Values estimated by a neural network for real and hypothetical materials (not simulated directly):

compound & functional & remark & rigid work of separation [J/m^2] \\
\hline
crystalline HfRuC2 deposited on a-Al2O3, interfacial oxygen 2 nm⁻² & ML-r2SCAN & a learned potential made the glass & 2.94 \\
crystalline Nb3HfC4 deposited on a-HfSiO4, interfacial oxygen 4.5 nm⁻² & ML-r2SCAN & a learned potential made the glass & 1.92 \\
Ir3Be deposited on a-Al2O3 & ML-r2SCAN & a learned potential made the glass & 2.11 \\
crystalline MgC deposited on a-SiO2 & ML-r2SCAN & a learned potential made the glass & 2.04 \\
SnMo deposited on a-ZrO2, interfacial oxygen 2 nm⁻² & ML-r2SCAN & a learned potential made the glass & 1.48 \\
crystalline Re3W on amorphous Al2O3 with 4.5 O/nm² between them & ML-r2SCAN & a learned potential made the glass & 1.62 \\
crystalline NiZrC2 on amorphous HfSiO4 with 4.5 O/nm² between them & ML-r2SCAN & a learned potential made the glass & 1.96 \\
Ir3Au on amorphous Al2O3 & ML-r2SCAN & a learned potential made the glass & 0.90 \\
Ag3Tc deposited on a-Al2O3 & ML-r2SCAN & a learned potential made the glass & 0.59 \\
crystalline W3Pt on amorphous ZrO2 & ML-r2SCAN & a learned potential made the glass & 3.22 \\
crystalline Hf3VN4 on amorphous HfO2 & ML-r2SCAN & a learned potential made the glass & 2.47 \\
CuW deposited on a-HfO2 & ML-r2SCAN & a learned potential made the glass & 1.73 \\
Ag3Al deposited on a-ZrO2 & ML-r2SCAN & a learned potential made the glass & 1.16 \\
ReLu deposited on a-Al2O3 & ML-r2SCAN & a learned potential made the glass & 3.17 \\
largely disordered IrPt on amorphous ZrO2 with 4.5 O/nm² between them & ML-r2SCAN & a learned potential made the glass & 2.13 \\
Nb3Ir deposited on a-HfO2, interfacial oxygen 7 nm⁻² & ML-r2SCAN & a learned potential made the glass & 3.32 \\
Nb3Be deposited on a-Al2O3 & ML-r2SCAN & a learned potential made the glass & 2.78 \\
crystalline Rh3Ca deposited on a-ZrO2, interfacial oxygen 2 nm⁻² & ML-r2SCAN & a learned potential made the glass & 3.30 \\
Al3Ag deposited on a-Al2O3 & ML-r2SCAN & a learned potential made the glass & 1.53 \\
crystalline Hf3W deposited on a-ZrO2 & ML-r2SCAN & a learned potential made the glass & 4.47 \\
AlFe deposited on a-Al2O3, interfacial oxygen 4.5 nm⁻² & ML-r2SCAN & a learned potential made the glass & 2.50 \\
Sc3Be deposited on a-Al2O3 & ML-r2SCAN & a learned potential made the glass & 4.33 \\
largely disordered Lu3Pt deposited on a-ZrO2, interfacial oxygen 2 nm⁻² & ML-r2SCAN & a learned potential made the glass & 5.13 \\
Cd3Fe on amorphous HfO2 & ML-r2SCAN & a learned potential made the glass & 0.60 \\
largely disordered Zr3Cr deposited on a-HfO2, interfacial oxygen 7 nm⁻² & ML-r2SCAN & a learned potential made the glass & 3.32 \\
Tc3Si on amorphous SiO2 & ML-r2SCAN & a learned potential made the glass & 0.84 \\
largely disordered IrSr deposited on a-Al2O3 & ML-r2SCAN & a learned potential made the glass & 3.11 \\
crystalline Ru3Al deposited on a-Al2O3 & ML-r2SCAN & a learned potential made the glass & 1.62 \\
SbW deposited on a-Al2O3, interfacial oxygen 4.5 nm⁻² & ML-r2SCAN & a learned potential made the glass & 1.41 \\
crystalline HfScC2 deposited on a-Al2O3, interfacial oxygen 4.5 nm⁻² & ML-r2SCAN & a learned potential made the glass & 2.98 \\
Ti3Ir deposited on a-Al2O3 & ML-r2SCAN & a learned potential made the glass & 3.50 \\
BaPt deposited on a-ZrO2 & ML-r2SCAN & a learned potential made the glass & 1.97 \\